Output of a DFT surrogate for real and hypothetical materials (not first-principles results):

hexagonal ZnO(101̄0) on a zinc-blende BeTe(111)A substrate, coincidence cell 3 | ML-r²SCAN+rVV10 (remark: this method failed a lab check) | work of separation 1.86 J/m²
hexagonal Ti(101̄0) on a wurtz-stannite AgCd₂GaS₄(100) substrate | ML-r²SCAN+rVV10 (remark: this method failed a lab check) | work of separation 2.99 J/m²